# Approximate values from a learned model for known or invented materials (not first-principles results)

With ML-r2SCAN with HSE06's shift, we obtain for glassy Sn₁₉Ge₁₁Si₁₁Te₅₉ (at.%) (remark: a learned potential made the glass; this method failed a lab check) an estimated Tauc gap of 0.56 eV.
Calculations on amorphous Al83Zr17 oxynitride with 15% N with ML-r2SCAN with HSE06's shift (remark: a learned potential made the glass; this method failed a lab check) yield an estimated Tauc gap of 4.59 eV.
With ML-r2SCAN with HSE06's shift, we obtain for glassy Nb₂O₅–Ta₂O₅ (68 mol% Nb₂O₅, 32 mol% Ta₂O₅) (remark: a learned potential made the glass; this method failed a lab check) an estimated Tauc gap of 4.22 eV.
Calculations on amorphous Al73Ba23Si4 oxide with ML-r2SCAN with HSE06's shift (remark: a learned potential made the glass; this method failed a lab check) yield an estimated Tauc gap of 5.59 eV.
Calculations on glassy Hf₀.₅₄Al₀.₂₃Sr₀.₂₃O₁.₂₉N₀.₂₅ with ML-r2SCAN with HSE06's shift (remark: a learned potential made the glass; this method failed a lab check) yield an estimated Tauc gap of 4.24 eV.
Calculations on amorphous Al68P21In11 oxide with ML-r2SCAN with HSE06's shift (remark: a learned potential made the glass; this method failed a lab check) yield an estimated Tauc gap of 4.88 eV.
Calculations on glassy Si₆As₇Te₆Se₈₁ (at.%) with ML-r2SCAN with HSE06's shift (remark: a learned potential made the glass; this method failed a lab check) yield an estimated Tauc gap of 1.38 eV.
Calculations on glassy (Ta₂O₅)₀.₃₀₇(ZrO₂)₀.₅₃₆(GeO₂)₀.₁₅₇ with ML-r2SCAN with HSE06's shift (remark: a learned potential made the glass; this method failed a lab check) yield an estimated Tauc gap of 4.86 eV.
With ML-r2SCAN with HSE06's shift, we obtain for glassy (B₂O₃)₀.₃₉₇(TiO₂)₀.₂₆(Al₂O₃)₀.₁₃(SiO₂)₀.₂₁₄ (remark: a learned potential made the glass; this method failed a lab check) an estimated Tauc gap of 4.63 eV.
Calculations on glassy Hf₀.₆Ba₀.₃₅Al₀.₀₅O₁.₃₅N₀.₁₈ with ML-r2SCAN with HSE06's shift (remark: a learned potential made the glass; this method failed a lab check) yield an estimated Tauc gap of 4.18 eV.
With ML-r2SCAN with HSE06's shift, we obtain for glassy Sn₆Ge₁₆Se₇₈ (at.%) (remark: a learned potential made the glass; this method failed a lab check) an estimated Tauc gap of 1.55 eV.
Calculations on glassy (SiO₂)₀.₇₉₅(P₂O₅)₀.₂₀₅ with ML-r2SCAN with HSE06's shift (remark: a learned potential made the glass; this method failed a lab check) yield an estimated Tauc gap of 7.73 eV.
With ML-r2SCAN with HSE06's shift, we obtain for glassy Si₀.₅₈Y₀.₂₄Al₀.₁₈O₁.₂₆N₀.₃₅ (remark: a learned potential made the glass; this method failed a lab check) an estimated Tauc gap of 5.22 eV.
Calculations on glassy Ge₆Si₆₉Sb₂₅ (at.%) with ML-r2SCAN with HSE06's shift (remark: a learned potential made the glass; this method failed a lab check) yield an estimated Tauc gap of 0.86 eV.
With ML-r2SCAN with HSE06's shift, we obtain for glassy Pb₀.₆₆Mg₀.₂₂Ba₀.₁₂O₀.₉₁N₀.₀₆ (remark: a learned potential made the glass; this method failed a lab check) an estimated Tauc gap of 2.63 eV.
With ML-r2SCAN with HSE06's shift, we obtain for glassy Ge₃₇Si₁₁Se₅₂ (at.%) (remark: a learned potential made the glass; this method failed a lab check) an estimated Tauc gap of 1.08 eV.
Calculations on glassy (Y₂O₃)₀.₃₂₆(SiO₂)₀.₅₅₁(Al₂O₃)₀.₁₂₃ with ML-r2SCAN with HSE06's shift (remark: a learned potential made the glass; this method failed a lab check) yield an estimated Tauc gap of 6.19 eV.
With ML-r2SCAN with HSE06's shift, we obtain for glassy (In₂O₃)₀.₂₅₃(ZnO)₀.₄₇₉(Ga₂O₃)₀.₁₁₆(WO₃)₀.₁₅₁ (remark: a learned potential made the glass; this method failed a lab check) an estimated Tauc gap of 2.98 eV.
Calculations on glassy (GeO₂)₀.₅₄₅(ZrO₂)₀.₃₁₈(La₂O₃)₀.₁₃₆ with ML-r2SCAN with HSE06's shift (remark: a learned potential made the glass; this method failed a lab check) yield an estimated Tauc gap of 5.20 eV.
Calculations on glassy (HfO₂)₀.₆₈₄(Ga₂O₃)₀.₃₁₆ with ML-r2SCAN with HSE06's shift (remark: a learned potential made the glass; this method failed a lab check) yield an estimated Tauc gap of 4.89 eV.
Calculations on glassy (Al₂O₃)₀.₃₂₅(HfO₂)₀.₅₃(ZrO₂)₀.₁₄₆ with ML-r2SCAN with HSE06's shift (remark: a learned potential made the glass; this method failed a lab check) yield an estimated Tauc gap of 5.57 eV.
With ML-r2SCAN with HSE06's shift, we obtain for amorphous Ti66Co34 oxide (remark: a learned potential made the glass; this method failed a lab check) an estimated Tauc gap of 3.88 eV.
With ML-r2SCAN with HSE06's shift, we obtain for glassy NbON (remark: a learned potential made the glass; this method failed a lab check) an estimated Tauc gap of 3.05 eV.
Calculations on glassy ZrO₂–Al₂O₃ (95.8 mol% ZrO₂, 4.2 mol% Al₂O₃) with ML-r2SCAN with HSE06's shift (remark: a learned potential made the glass; this method failed a lab check) yield an estimated Tauc gap of 5.11 eV.
With ML-r2SCAN with HSE06's shift, we obtain for glassy Ge₃₇Te₄₉S₁₄ (at.%) (remark: a learned potential made the glass; this method failed a lab check) an estimated Tauc gap of 0.56 eV.
With ML-r2SCAN with HSE06's shift, we obtain for amorphous Si71Al29 oxynitride with 23% N (remark: a learned potential made the glass; this method failed a lab check) an estimated Tauc gap of 5.76 eV.
Calculations on amorphous Pb81Bi19 oxide with ML-r2SCAN with HSE06's shift (remark: a learned potential made the glass; this method failed a lab check) yield an estimated Tauc gap of 2.63 eV.
Calculations on glassy (In₂O₃)₀.₁₉₈(SnO₂)₀.₂₉₉(GeO₂)₀.₂₇₅(ZnO)₀.₂₂₈ with ML-r2SCAN with HSE06's shift (remark: a learned potential made the glass; this method failed a lab check) yield an estimated Tauc gap of 2.45 eV.
With ML-r2SCAN with HSE06's shift, we obtain for glassy Si₀.₈W₀.₁₅Y₀.₀₅O₀.₉₃N₀.₇₉ (remark: a learned potential made the glass; this method failed a lab check) an estimated Tauc gap of 3.72 eV.
Calculations on glassy GeO₂–TiO₂ (84 mol% GeO₂, 16 mol% TiO₂) with ML-r2SCAN with HSE06's shift (remark: a learned potential made the glass; this method failed a lab check) yield an estimated Tauc gap of 4.96 eV.
With ML-r2SCAN with HSE06's shift, we obtain for amorphous Co38Ta23K23Sr16 oxide (remark: a learned potential made the glass; this method failed a lab check) an estimated Tauc gap of 4.34 eV.
Calculations on glassy (WO₃)₀.₄₂₆(Al₂O₃)₀.₂(TeO₂)₀.₂₈₄(B₂O₃)₀.₀₉ with ML-r2SCAN with HSE06's shift (remark: a learned potential made the glass; this method failed a lab check) yield an estimated Tauc gap of 4.11 eV.